Learned estimates of DFT results for possibly hypothetical materials.

Na in Rh at 900 K by ML-r²SCAN -> Gibbs free energy of grain boundary segregation -0.71 eV